Estimates, from a fitted model

ML-estimated modulus of elasticity [GPa]:
Ti₀.₆₆Ta₀.₃₄C: 514
hexagonal Hf₀.₈₇Nb₀.₁₃B₂ [P6/mmm]: 536
HfNb4SiO4: 287
Fe₀.₂₃Ni₀.₇₇: 224
Yb₀.₉₄Pt₀.₈Ni₃.₂Sb₁₂.₀₇: 108
Co2O3: 295
Zr₂Nb: 55
Co₀.₃Tl₁.₇O₃: 107
BiSrSeS: 56
Na₀.₀₁Ir₀.₉₉: 520
Ga₂BaSm₂O₇: 185
hexagonal Ti₃Si₀.₆Ge₀.₄C₂ [P6₃/mmc]: 322
CeSi₃: 150
cubic PtPd₅ [F-43m]: 145
Mo₀.₈V₀.₂: 301
Ti₀.₆₂W₀.₃₈C: 521
Hf0.94Nb0.06B2 [P6/mmm]: 544
ScLiSr₂Si₂: 77
Ag₂Se₀.₉₄S₀.₀₆: 33.2
Ti₂SiSn: 164
TiSbPd: 108
Nb₁.₉₂Mn₁.₀₈: 186
F: 8.9
Yb2Zr5Ir3: 89
Ti₀.₁₁₂Pt₀.₁₆₈Ta₀.₆₉V₀.₀₃C: 371
Ta0.21V0.79C: 472
Ho₃Co₃.₁Al₀.₉: 88
Co₇Ta₆: 270
Nb₁.₆Co₁.₄: 243
PdFe₂B₂: 237
Ti₂Hf₃P₆: 201
Ba₂Pr₀.₉Al₀.₁Cu₃O₆.₉₂: 154